| crystal | space group | system | functional | diffusion energy barrier [eV] |
|---|---|---|---|---|
| monoclinic Gd<sub>3</sub>O<sub>19</sub>Sb<sub>5</sub>W<sub>2</sub> | P2<sub>1</sub>, no. 4 | gadolinium vacancy diffusion, ion charge: 3, path: the easiest | ML-r2SCAN on a learned potential's paths | 2.9 |
| KLaNb2O6 | P4/mmm | O migration by the vacancy mechanism, path: the easiest | ML-r2SCAN+U on a learned potential's paths | 1.6 |
| cubic Ga<sub>2</sub>O<sub>4</sub>Zn | Fd-3m, no. 227 | gallium vacancy diffusion, ion charge: 2, path: the easiest | ML-HSE06 on a learned potential's paths | 1.2 |
| Ba3Al3NbSi2O14 | P321 | Ba migration by the vacancy mechanism, charge: 2, path: the easiest | ML-r2SCAN on a learned potential's paths | 1.7 |